Task: estimate the ML-HSE result for YEuAlO4 (I4mm).
Answer: predicted band gap Eg 1.61 eV

Q: What does ML-r²SCAN give for La9Mg2Sc3S8 (C2/m)?
A: The G is 31.9 GPa.

Task: estimate the ML-r2SCAN with HSE06's shift result for amorphous Pd50Si50 oxide (remark: a learned potential made the glass; this method failed a lab check).
Answer: predicted Tauc optical gap 3.63 eV

Q: What does ML-r2SCAN with HSE06 band edges give for a film of Ni2In on GaSb(100) (remark: this method failed a lab check)?
A: The Schottky barrier Φn is 0.36 eV.

Task: estimate the ML-r2SCAN on a learned potential's paths result for Co diffusion via vacancies in D019 NbCo3 (path: the easiest).
Answer: activation energy for migration 1.53 eV

Task: estimate the ML-r²SCAN result for Sr3La2Y4Be3O15 (P-3m1).
Answer: me* 1.14 mₑ

Q: What does ML-r²SCAN give for Bi2MgSe4 (P4122) (evaluated at temperature T = 300 K)?
A: The lattice thermal conductivity κ_pure of isotopically pure material is 1.19 W/m-K.

Task: estimate the ML-r²SCAN result for Sc3Ni8Zn3Pd2 (Pm-3m).
Answer: G 58 GPa